# Values estimated by a neural network for real and hypothetical materials

According to ML-r2SCAN meta-GGA, amorphous W–Zr–Co–Si (49 at.% W, 20 at.% Zr, 14 at.% Co and 17 at.% Si) (remark: a learned potential made the glass) has a density ρ of 12.56 g/cm³.
According to ML-r2SCAN+rVV10, amorphous aluminum boron oxide (B/(Al+B) = 0.15) (remark: a learned potential made the glass) has a density ρ of 3.03 g/cm³.
According to ML-r2SCAN+rVV10, amorphous Si-Al-O-N (cation ratio Si:Al = 85:15, N/(N+O) = 0.44) (remark: a learned potential made the glass) has a density ρ of 2.76 g/cm³.
At the ML-r2SCAN meta-GGA level, amorphous Fe–Nb (76 at.% Fe and 24 at.% Nb) (remark: a learned potential made the glass) shows a density ρ of 8.03 g/cm³.
At the ML-r2SCAN meta-GGA level, amorphous Co–Fe–Ga–B (46 at.% Co, 27 at.% Fe, 13 at.% Ga and 14 at.% B) (remark: a learned potential made the glass) shows a density ρ of 8.07 g/cm³.
According to ML-r2SCAN+rVV10, amorphous As40Se49S11 (remark: a learned potential made the glass) has a density ρ of 4.20 g/cm³.
At the ML-r2SCAN+rVV10 level, amorphous Nb-Si-O-N (cation ratio Nb:Si = 71:29, N/(N+O) = 0.16) (remark: a learned potential made the glass) shows a density ρ of 4.01 g/cm³.
According to ML-r2SCAN+rVV10, amorphous zinc indium gallium oxide (Zn0.51In0.38Ga0.11O1.245) (remark: a learned potential made the glass) has a density ρ of 6.12 g/cm³.
At the ML-r2SCAN+rVV10 level, amorphous Hf45Ge35Sr20 oxide (remark: a learned potential made the glass) shows a density ρ of 6.52 g/cm³.
According to ML-r2SCAN meta-GGA, amorphous Co–Nb–P (36 at.% Co, 31 at.% Nb and 33 at.% P) (remark: a learned potential made the glass) has a density ρ of 7.50 g/cm³.
At the ML-r2SCAN+rVV10 level, amorphous Ag–Ge–Si–S (22 at.% Ag, 14 at.% Ge, 12 at.% Si and 52 at.% S) (remark: a learned potential made the glass) shows a density ρ of 4.06 g/cm³.
According to ML-r2SCAN+rVV10, amorphous Al76Te19B5 oxynitride with 63% N (remark: a learned potential made the glass) has a density ρ of 3.78 g/cm³.